Surrogate-model predictions

compound & symmetry & case & theory & remark & result \\
\hline
α-quartz O$_2$Si & - & Si-site vacancy complexed with vanadium at an interstitial site & ML-predicted hybrid DFT (HSE06) & shallow levels aren't counted & (−/0) charge transition level above the VBM 4.02 eV \\
monoclinic HfO2 & P21/c & interstitial Cr beside Y substituting for Hf & ML-HSE06 & shallow levels aren't counted & +3/+2 ionization level above the VBM 1.31 eV \\
diamond cubic Si & Fd-3m & Te occupying one Si site with substitutional Sc on the Si site as its nearest neighbour & estimated HSE06 & shallow levels aren't counted & ε(+1/0) − E_V 1.06 eV \\